However they are worded, all statements below give machine-learned estimates of the named method's results, not calculations or measurements. Some random noise has been added.

With ML-predicted DFT-r2SCAN, the solute segregation energy (energy with the dopant at its preferred interface site less that with it in the semiconductor) for an interstitial Ni atom at the junction of a-TiO2 and Si(001) (remark: an idealized interface; a learned potential made the glass) is about -0.58 eV.
Property: pair binding energy for neutral defects (positive = bound); system: a V<sub>As</sub>-Ca<sub>In</sub> pair in CuAu-I ordered In<sub>0.5</sub>Ga<sub>0.5</sub>As (P-4m2, alloy with ordered site occupancy); ML-predicted DFT-HSE06 value: 1.6 eV.
The entry for B substituting for Si located at the Si(001)/a-TaYO4 boundary (remark: an idealized interface; a learned potential made the glass) records the ML-predicted DFT-r2SCAN interfacial segregation energy (energy at the preferred interface site, taking the semiconductor interior as zero) as -0.2 eV.
[ML-predicted DFT-r2SCAN] The interfacial segregation energy for a substitutional Se atom at the junction of Co and SiGe(110) (remark: an idealized interface) is about -2.0 eV.
Our ML-predicted DFT-r2SCAN estimate of the dopant segregation energy (positive if the dopant prefers the semiconductor interior to every interface site) for Na at an interstitial site at the interface that Si(001) forms with a-Sn0.6Zn0.4O1.6 (remark: an idealized interface; a learned potential made the glass) is -3.6 eV.
